# ML estimates for materials that may not exist (not first-principles results)

According to ML-HSE06 with spin–orbit coupling, AlAs0.375Sb0.625/In0.3125Al0.6875As0.875P0.125 on In0.5Al0.5As0.75Sb0.25(001) (remark: this method failed a lab check) has a valence-band offset (AlAs0.375Sb0.625 minus In0.3125Al0.6875As0.875P0.125) of 0.27 eV.
At the ML-r²SCAN level, the (100) surface of K2HfO3 (space group Cmc21) shows an E_vac − E_VBM of 4.01 eV.